Machine-learning estimates, not calculations

MoSi₂(101)/MoSe₂(0001)
functional: estimated r2SCAN+rVV10
remark: this method failed a lab check: work of separation
work of separation: 0.46 J/m²

SrMg(111)/Ti₂GaC(0001)
functional: estimated r2SCAN+rVV10
work of separation: 2.31 J/m²

Ge(100)/SiGe(110)
functional: estimated r2SCAN+rVV10
work of separation: 2 J/m²

Ga(111)/MnAs(10-10)
functional: estimated r2SCAN+rVV10
work of separation: 1.37 J/m²

HfTe₂(0001)/SrBr₂(100)
functional: estimated r2SCAN+rVV10
remark: this method failed a lab check: work of separation
work of separation: 0.26 J/m²

PrNbO₄(22-1)/Bi₂Sn₂O₇(110)
functional: estimated r2SCAN+rVV10
work of separation: 1.06 J/m²

ScPO₄(100)/Sm₂O₂Te(101)
functional: estimated r2SCAN+rVV10
work of separation: 0.94 J/m²

P-3m1 ZrTe2(0001) on P63mc GaN(10-10)
functional: estimated r2SCAN+rVV10
remark: this method failed a lab check: work of separation
work of separation: 0.43 J/m²